Approximate values: calculated results with some random noise added.

The approximate DFT-HSE06 value of the segregation energy from bulk Ge for zinc replacing germanium or silicon at the interface between the Ge layer and the Si$_{0.25}$Ge$_{0.75}$(001) substrate (1.59×10¹⁴ per cm²) (remark: the alloy is an ordered stand-in) is about 0.03 eV.
The ΔE$_{seg}$ (Si$_{0.5}$Ge$_{0.5}$ bulk → interface) that approximate DFT-r2SCAN assigns to substitutional Zn on Ge or Si sites at the Si$_{0.5}$Ge$_{0.5}$/Si(110) interface (1.19×10¹⁴ per cm²) (remark: the alloy is an ordered stand-in) is 0.02 eV.
As for Mg in place of Ga or In at the interface of In0.25Ga0.75N on GaN(0001) (2.85×10¹⁴ per cm²), the ΔE$_{seg}$ (GaN bulk → interface) with approximate DFT-HSE06 comes out at -0.06 eV.
Approximate DFT-HSE06 predicts the segregation energy from bulk Ge for H as an interstitial at the interface of Si0.5Ge0.5 on Ge(001) (1.55×10¹⁴ per cm²) (remark: the alloy is an ordered stand-in) to be about -0.2 eV.
As for Sc incorporated on Ga or In sites at the In$_{0.5}$Ga$_{0.5}$As/InP(001) heterojunction interface (1.43×10¹⁴ per cm²), the ΔE$_{seg}$ (InP bulk → interface) with approximate DFT-r2SCAN comes out at about -0.03 eV.
Note that the approximate DFT-HSE06 segregation energy from bulk Ge for interstitial Cu at the Ge/Si(001) interface (1.69×10¹⁴ per cm²) (remark: another sort of site lies lower) is about -0.38 eV.
